{"formula": "LaRh5Ge2", "sg": "Immm", "xc": "ML-r²SCAN", "bulk modulus [GPa]": 170}
{"formula": "Na₃GaAs₂", "sg": "P1̄", "case": "arsenic self-interstitial (Asᵢ)", "xc": "ML-r²SCAN+rVV10 with HSE06 band edges", "remark": "further charges may be stable", "(0/-) defect level above the top of the valence band [eV]": 0.58}
{"formula": "WMo₃S₈", "sg": "P6̄m2", "xc": "ML-r²SCAN+rVV10", "conduction-band effective mass [m₀]": 0.76}
{"formula": "MgScP2Te6", "sg": "P-31c", "case": "Cl on Te's site", "xc": "ML-HSE06", "remark": "further charges may be stable", "(+/0) defect level above the top of the valence band [eV]": 0.60}
{"formula": "tantalum ditelluride (201̄) [C2/m]/aluminum fluoride (0001) [R3̄c] contact, fit 3", "xc": "ML-r²SCAN+rVV10 with HSE06 band edges", "remark": "this method failed a lab check", "Schottky barrier height for electrons [eV]": 1.90}
{"formula": "In₀.₆₈₇₅Al₀.₃₁₂₅As₀.₈₁₂₅P₀.₁₈₇₅/Al₀.₅₆₂₅Ga₀.₄₃₇₅As₀.₄₃₇₅Sb₀.₅₆₂₅ heterostructure, pseudomorphic on InP(001)", "xc": "ML-HSE06+SOC", "remark": "this method failed a lab check", "valence band offset of In₀.₆₈₇₅Al₀.₃₁₂₅As₀.₈₁₂₅P₀.₁₈₇₅ with respect to Al₀.₅₆₂₅Ga₀.₄₃₇₅As₀.₄₃₇₅Sb₀.₅₆₂₅ [eV]": -0.44}
{"formula": "TaNb₂Mn₈Al", "sg": "P6̄2m", "xc": "ML-r²SCAN", "resistivity ρ at 300 K [μΩ·cm]": 123}
{"formula": "Ag₄Os₂OCl₁₀", "sg": "I4/mmm", "xc": "ML-r²SCAN+rVV10", "hole mass [m₀]": 1.61}
{"formula": "Rb₂MoO₂S₂", "sg": "C2/c", "xc": "ML-r²SCAN and r²SCAN+rVV10", "low-frequency dielectric constant": 5.94}
{"formula": "Y₃O₄Cl", "sg": "Cmcm", "xc": "ML-HSE06", "estimated band-gap energy [eV]": 5.92}
{"formula": "LaBiFe2O6", "sg": "R3", "xc": "ML-r²SCAN+U", "conduction-band effective mass [m₀]": 5.0}
{"formula": "zirconium(0001) [P6₃/mmc]/Zr₅Al₃C(101̄1) [P6₃/mcm], fit 2", "xc": "ML-r²SCAN+rVV10", "remark": "this method failed a lab check", "ideal work of separation [J m⁻²]": 3.48}
{"formula": "a-As₃₁S₆₉ (at.%)", "xc": "ML-HSE06", "remark": "a learned potential made the glass", "estimated Eg (without band tails) [eV]": 2.78}
{"formula": "Na₂CoF₄", "sg": "I4/mmm", "xc": "ML-r²SCAN", "formation energy per atom [eV atom⁻¹]": -2.64}
{"formula": "Cmcm TiSi2(010) on P4/nmm BaHfN2(001)", "xc": "ML-r²SCAN+rVV10", "remark": "this method failed a lab check", "ideal work of separation [J m⁻²]": 1.16}
{"formula": "C24H26Br2Si2", "sg": "P-1", "xc": "ML-r²SCAN and r²SCAN+rVV10", "low-frequency dielectric constant": 3.65}
{"formula": "ZnₓCd₁₋ₓSe (x = 0.1875)/In₀.₄₃₇₅Ga₀.₅₆₂₅As₀.₇₅Sb₀.₂₅ heterostructure, pseudomorphic on InP(001)", "xc": "ML-HSE06+SOC", "remark": "this method failed a lab check", "valence band offset of Zn₀.₁₈₇₅Cd₀.₈₁₂₅Se with respect to In₀.₄₃₇₅Ga₀.₅₆₂₅As₀.₇₅Sb₀.₂₅ [eV]": -1.06}
{"formula": "PdNbO₄", "sg": "Pnna", "case": "temperature: 300", "xc": "ML-r²SCAN", "average lattice thermal conductivity κL at 300 K without isotope scattering (Boltzmann transport equation, r2SCAN) [W/m·K]": 6.6}
{"formula": "MgHfN2", "sg": "R-3m", "xc": "ML-PBEsol", "bulk modulus [GPa]": 194}
{"formula": "TiN(001) on Al2O3(100) (β-gallia structure)", "xc": "ML-r²SCAN+rVV10 with HSE06 band edges", "Schottky barrier height for electrons [eV]": 1.46}
{"formula": "TiGeVO₆", "sg": "P6₃/mmc", "xc": "ML-r²SCAN+U", "formation energy per atom [eV atom⁻¹]": -2.49}
{"formula": "Sr2CaS3", "sg": "P-3m1", "xc": "ML-r²SCAN+rVV10", "conduction-band effective mass [m₀]": 0.43}
{"formula": "crystalline IrTa gate on a-HfO₂", "xc": "ML-r²SCAN", "remark": "a learned potential made the glass; this method failed a lab check", "gate electrode EWF [eV]": 4.16}
{"formula": "RbPaAs2O6", "sg": "R-3", "case": "neutral Pa vacancy, Pa-rich", "xc": "ML-r²SCAN+U", "E_f [eV]": 14.81}
{"formula": "MgZnSe₂", "sg": "P4̄m2", "xc": "ML-r²SCAN and HSE06", "optical dielectric constant": 5.06}
{"formula": "MnPd₂Pt", "sg": "I4/mmm", "case": "(213) facet", "xc": "ML-r²SCAN", "WF [eV]": 4.65}
{"formula": "NbV₂O₆", "sg": "C2/m", "case": "(010) facet, from the bulk band edges", "xc": "ML-HSE06", "ionization energy [eV]": 5.92}
{"formula": "Mo2Te3", "sg": "P-1", "xc": "ML-r²SCAN", "resistivity ρ at 300 K [μΩ·cm]": 205}
{"formula": "ZnInGaO₄", "sg": "Cmcm", "case": "substitutional magnesium on the indium site (MgIn)", "xc": "ML-DD-RSH-CAM", "remark": "further charges may be stable", "(+/0) defect level above the top of the valence band [eV]": 0.79}
{"formula": "silver(100)/single-layer gallium selenide contact", "xc": "ML-r²SCAN+rVV10", "work per unit area to rigidly separate the interface [J m⁻²]": 0.52}
{"formula": "GaSe₂", "sg": "P1", "case": "substitutional nitrogen on the selenium site (NSe)", "xc": "ML-r²SCAN+rVV10 with HSE06 band edges", "remark": "further charges may be stable", "(0/-) defect level above the top of the valence band [eV]": 0.51}
{"formula": "Be₃Al₁₀Cd₄Te₁₀S₁₂", "sg": "P6₃mc", "case": "(101̄0) facet", "xc": "ML-r²SCAN", "surface energy γ [J m⁻²]": 0.44}